Formula; Space group; System; Functional; Remark; Result
LiNiW2; Fm-3m; -; ML-r2SCAN meta-GGA; -; electrical resistivity at 300 K 24.0 μΩ-cm
amorphous Sb49Te36Ge15; -; -; ML-r2SCAN+rVV10; a learned potential made the glass; energy of formation from the elements 0.08 eV/atom
amorphous HfO2-La2O3-P2O5 (molar ratio 68.4:27.6:3.9); -; -; ML-r2SCAN+rVV10; a learned potential made the glass; energy of formation from the elements -3.71 eV/atom
triclinic Li9Mo6O17; P-1; -; ML-r2SCAN+U and HSE06; -; static k value 17.8
hexagonal Ca; P63/mmc; hafnium dissolved at low concentration; ML-r2SCAN meta-GGA; -; solution energy E_sol (elemental solute reference) 1.21 eV
orthorhombic Mg2Ni2Zn(112); Immm; -; ML-r2SCAN meta-GGA; -; vacuum work function 4.07 eV
amorphous Y2O3-Nb2O5-Al2O3 (molar ratio 48:27:25); -; -; ML-r2SCAN meta-GGA; a learned potential made the glass; static relative permittivity 18.2
Al with Ir in solid solution (650 K); -; -; ML-r2SCAN meta-GGA; -; GB segregation free energy -0.63 eV
NaBr(110)/Ca(110) junction; -; -; ML-r2SCAN+rVV10 with HSE06 band edges; -; barrier height for holes going from NaBr to Ca -4.05 eV
orthorhombic CaMgS2; Pmmn; absolute temperature 300 K; ML-r2SCAN meta-GGA; -; lattice thermal conductivity κl in the absence of isotopic disorder 5.5 W/(m·K)
cubic KCu3S2; Fd-3m; Ba atom occupying a K lattice site (BaK), at the defect's most favorable μ limit; ML-r2SCAN+rVV10 with HSE06 band edges; further charges may be stable; midgap formation energy 1.01 eV
tetragonal MgZnSi2Sb4; I-4; -; ML-r2SCAN meta-GGA; -; average LTC at 300 K excluding isotope scattering, from r2SCAN Boltzmann transport calculations 13.6 W/(m·K)
NaLiScGaSe2O2; I-4; -; ML-r2SCAN meta-GGA; without LO-TO splitting; highest-frequency Γ mode without LO–TO splitting 664 cm^-1
Ni(111) on MoSi2(101) (molybdenum disilicide structure); -; -; ML-r2SCAN+rVV10; this method failed a lab check; separation work 4.33 J/m²
CuMnO3F; C2/m; -; ML-r2SCAN+U; -; predicted energy band gap 0.40 eV
amorphous Al0.56B0.44O1.37N0.09; -; -; ML-r2SCAN+rVV10; a learned potential made the glass; Young modulus 107 GPa
In0.625Ga0.375P0.875Sb0.125/GaAs heterojunction grown on AlP(110); -; -; ML-HSE06+SOC; this method failed a lab check; barrier height for electrons going from In0.625Ga0.375P0.875Sb0.125 to GaAs 0.35 eV
NbCrN on InGaAs2(001); -; -; ML-r2SCAN with HSE06 band edges; this method failed a lab check; electron Schottky barrier -0.16 eV
Ni6Sb2As; P-62m; -; ML-r2SCAN meta-GGA; -; ΔHf -0.12 eV/atom
monoclinic Tl3VO4; C2/c; -; ML-r2SCAN meta-GGA; -; rigidity modulus 10.2 GPa
Si(111) with an IrO2 overlayer; -; -; ML-r2SCAN with HSE06 band edges; this method failed a lab check; electron Schottky barrier 0.47 eV
β-Ti; -; zirconium dissolved at low concentration; ML-r2SCAN meta-GGA; -; solution energy E_sol (elemental solute reference) 0.40 eV
Cd0.5625Zn0.4375Se/Al0.4375In0.5625As heterojunction grown on InP(001); -; -; ML-HSE06+SOC; this method failed a lab check; barrier height for holes going from Zn0.4375Cd0.5625Se to In0.5625Al0.4375As -0.63 eV
CaY2Mg2MnB12; P21; -; ML-r2SCAN meta-GGA; -; ΔHf -0.47 eV/atom